Estimates, from a fitted model

Each compound, then its ML-estimated lattice parameter c [nm]
RbTi₂V₃O₁₂ (#148) 0.990
YGaPd (#189) 0.3981
Ag₂S₂Sr (#141) 0.957
Ga17NiCr4 (R3m) 1.079
Na₃Sr₃InAs₄ (#186) 0.738
Ca₃Zn₃TeP₂O₁₄ (#150) 0.546
AsPt₃ (#82) 0.627
Ce₃Fe₀.₁Ga₁.₅₅In₀.₀₅S₇ (#173) 0.770